1. Hg0.5625Cd0.4375S0.625Se0.375/Zn0.75Cd0.25S0.375Te0.625 on GaAs(110): ML-HSE06 with spin–orbit coupling (remark: this method failed a lab check) electron barrier from Hg<sub>0.5625</sub>Cd<sub>0.4375</sub>S<sub>0.625</sub>Se<sub>0.375</sub> into Zn<sub>0.75</sub>Cd<sub>0.25</sub>S<sub>0.375</sub>Te<sub>0.625</sub> 1.31 eV
2. NiPt2Ge4 (space group R-3m): ML-r²SCAN bulk modulus B 143 GPa